Machine-learning estimates, not calculations

Compound  Method  Remark  Result
ScSi(001) (Cmcm) on a BaTiO3(100) (P4mm) substrate  ML-r2SCAN+rVV10  this method failed a lab check: work of separation  ideal work of separation (W_sep) 1.6 J/m^2
Be(10-11) (P6_3/mmc) on a LaRh2(100) (Fd-3m) substrate  ML-r2SCAN+rVV10  -  ideal work of separation (W_sep) 3.47 J/m^2
Er(0001) (P6_3/mmc) on a ZrN(100) (Fm-3m) substrate  ML-r2SCAN+rVV10  -  ideal work of separation (W_sep) 2.4 J/m^2
ThTe(110) (Pm-3m) on a HfIr3(100) (Pm-3m) substrate  ML-r2SCAN+rVV10  -  ideal work of separation (W_sep) 4.14 J/m^2
TmTl(111) (Pm-3m) on a TaB2(10-11) (P6/mmm) substrate  ML-r2SCAN+rVV10  -  ideal work of separation (W_sep) 2.35 J/m^2
VSi2(0001) (C40 type) with a Re(0001) overlayer  ML-r2SCAN+rVV10  this method has passed no lab check, and failed one on pairs that react  separation work 4.92 J/m^2
Sr2NI(10-14) (R-3m) on a MoO3(100) (Pnma) substrate  ML-r2SCAN+rVV10  -  ideal work of separation (W_sep) 0.76 J/m^2
P-62m TaN(10-11) on P63/mmc ZrNi3(10-10)  ML-r2SCAN+rVV10  -  ideal work of separation (W_sep) 3.67 J/m^2